A fitted model's guesses

compound, symmetry, theory, estimated band gap [eV]
K6InAs3W10O40, C2, ML-HSE06, 3.83
Cs₃B₂MnCl₈, #11, ML-HSE06, 2.62
sodium yttrium oxide, #166, ML-HSE06, 5.98
SrMn2O4, Pmmn, ML-HSE06, 3.68
Ba2PbTe3, Immm, ML-HSE06, 2.23
SrMgCdAs2, P21/m, ML-HSE06 with spin-orbit coupling, 1.37
Pb(TeO₃)₂, #14, ML-HSE06, 3.20
FrCrGe₂Cl₈, #147, ML-HSE06, 2.98
Ba₂V₂TeO₉, #2, ML-HSE06, 4.20
CsGaWO2(PO4)2, P-1, ML-HSE06, 4.86
Cs₂CeHg₂S₅, #15, ML-HSE06, 2.04
CuSiSe₂, #122, ML-HSE06+D3, 1.28